Output of a DFT surrogate for materials that may not exist (not simulated directly).

Compound & Symmetry & Theory & Predicted bandgap energy [eV] \\
\hline
monoclinic Cd$_{2}$Ga$_{5}$Te$_{6}$ & P2$_{1}$/c & ML-HSE06 & 1.5 \\